## orthorhombic Ca2Pd5Si4 (Fmmm)
ML-DFT (r2SCAN) results
formation energy per atom: -0.73 eV per atom